Machine-learning estimates, not calculations

LaRh (001) covered by HoTl (100) | ML-r2SCAN+rVV10 | work of separation 2.43 J/m²